{"compound": "P63/mmc Nb2AlC(0001) on F-43m CdSe(110)", "method": "ML-r2SCAN+rVV10 with HSE06 band edges", "remark": "this method failed a lab check", "n-type Schottky barrier [eV]": -0.39}
{"compound": "cesium actinium oxide (CsAcO₂)", "space_group": "R3̄m", "system": "single Ac ↔ Cs site swap, charge: 0", "method": "ML-r²SCAN", "formation energy of a close antisite pair [eV]": 2.38}
{"compound": "tantalum carbide (Ta₁₉C₂₀)", "space_group": "I4/m", "system": "neutral Ta vacancy, Ta-rich", "method": "ML-r²SCAN", "defect formation energy [eV]": 3.59}
{"compound": "interface between BeSi₃ and amorphous hafnium oxide", "method": "ML-r²SCAN", "remark": "a learned potential made the glass", "work per unit area to separate the interface without relaxation [J/m²]": 2.69}